Properties predicted by machine learning for real and hypothetical materials (not first-principles results).

Calculations on Ti2V6Sn in C2/m, #12 with ML-r2SCAN yield a maximum Drude plasma frequency of 1.96 eV.

Calculations on NbI2Cl2 in Immm with ML-r²SCAN+rVV10 yield a ρ of 4.56 g/cm^3.